Compound; Symmetry; Method; Shear modulus [GPa]
Be4GeSiSe4; R3m, no. 160; ML-r2SCAN; 54
MgIn7Co9Cu5Rh3; Imm2, no. 44; ML-r2SCAN; 53